Approximate values from a learned model for materials that may not exist (not first-principles results):

We ran ML-r²SCAN on Rb4Na3LiN8O24 [R3] (at 300 K) and found that its isotopically pure lattice thermal conductivity is 0.57 W/(m·K). When AlAs0.125P0.875/Hg0.0625Zn0.1875Cd0.75S on GaAs(001) is calculated with ML-HSE06+SOC (remark: this method failed a lab check), the VBM of the first layer relative to the second layer is 0.65 eV. We ran an ML model of a dielectric-dependent hybrid+SOC on a PbSnO₃/NaSbO₃ heterostructure, coherently strained to (001)-oriented LSAT (remark: this method failed a lab check) and found that its CBM of the second layer relative to the first layer is -1.16 eV. We ran ML-r²SCAN on amorphous S82Mg13Sc5 oxynitride with 23% N (remark: a learned potential made the glass) and found that its formation energy E_f is -1.88 eV per atom. We ran ML-RPBE on the (31̄2̄4) facet of Sc₁₃NbSn₇Se₇ [R3] and found that its E_ads(H) from RPBE is -0.30 eV. When LiNi₃F₉ [C2/c] is calculated with ML-r²SCAN, the ΔE_f is -2.18 eV per atom. When bilayer CrTe2 is calculated with ML-r2SCAN+rVV10 (remark: this method failed a lab check), the energy per unit area required to separate the layers is 0.509 J/m2. When an InAs₁₋ₓPₓ (x = 0.8125)/GaP heterostructure, coherently strained to (001)-oriented GaAs is calculated with ML-HSE06+SOC (remark: this method failed a lab check), the CBM of the second layer relative to the first layer is 0.27 eV. When a-ZrO₂ covered by crystalline MoAlN₂ is calculated with ML-r²SCAN (remark: a learned potential made the glass), the unrelaxed W_sep is 2.81 J/m2. We ran ML-HSE on Rb2Sr6Te9At2Pb3 [P2/c] and found that its predicted band gap is 2.12 eV. When Ag alloyed with Mg (T = 700 K) is calculated with ML-r²SCAN, the segregation free energy at grain boundaries (ΔF_seg) is -0.13 eV. We ran ML-r2SCAN+rVV10 on amorphous Si₀.₅In₀.₃₆Ba₀.₁₄O₁.₆₈ (remark: a learned potential made the glass) and found that its ΔE_f is -2.62 eV per atom. We ran ML-r²SCAN on a dilute solid solution of palladium in nickel [Fm3̄m] and found that its dissolution energy from the elemental solute is 0.34 eV. When WB₂/GaN(101̄0) is calculated with ML-r²SCAN, the specific interface energy γ_i is 1.96 J/m2. We ran ML-r²SCAN on the (131) facet of Y₃Al₂Ge [Cmmm] and found that its specific surface energy is 1.07 J/m2. We ran ML-HSE on GdMnGaSe₃ [Cmcm] and found that its predicted band gap is 2.03 eV.